# Learned estimates of DFT results for possibly hypothetical materials (not simulated directly)

ML-r2SCAN+D3 gives GeSiS glass (atomic ratio Ge:Si:S = 6:15:79) (remark: a learned potential made the glass) a ΔE<sub>f</sub> of -0.3 eV atom⁻¹.
ML-r2SCAN gives amorphous Si63Al37 oxide (remark: a learned potential made the glass) a ΔE<sub>f</sub> of -3.0 eV atom⁻¹.
ML-r2SCAN gives Si<sub>24.5</sub>Al<sub>15</sub>O<sub>38.7</sub>N<sub>21.8</sub> glass (remark: a learned potential made the glass) a ΔE<sub>f</sub> of -2.2 eV atom⁻¹.
ML-r2SCAN predicts that Ta<sub>16.8</sub>La<sub>8.4</sub>Si<sub>8.4</sub>O<sub>55.7</sub>N<sub>10.6</sub> glass (remark: a learned potential made the glass) has a ΔE<sub>f</sub> of -2.8 eV atom⁻¹.